Read every value below as a machine-learned estimate of what the stated method would give, not as a calculation or measurement. Some random noise has been added.

The estimated r²SCAN data give the work of separation after relaxation for the interface between Re (0001) and tetragonal zirconia-type HfO₂ (101) containing 3/4 ML of Cl (remark: not checked against measurements) as 0.7 J m-2.
Result for the Sr (111)/Al-ended Ti₂AlC (0001) boundary decorated with 5.7e14 atoms/cm² of F (remark: not checked against measurements), estimated r²SCAN level, interfacial work of separation (both surfaces relaxed, impurity retained by the one that binds it more strongly): 1.15 J m-2.
Here the segregation energy per atom (most stable interface position minus a position inside the semiconductor) for a single Sc interstitial at the interface between Al₂Mg₂O₅ and Si (001) (remark: an idealized interface; a learned potential made the glass) is given by estimated r²SCAN as about -1.63 eV.
The estimated r2SCAN+rVV10 result for the interfacial work of separation of the interface between Sn (100) and tungsten carbide-type TaN (101̄0) containing C at 1.25 monolayer coverage (remark: this method has passed no lab check, and failed one on pairs that react) is 0.8 J m-2.
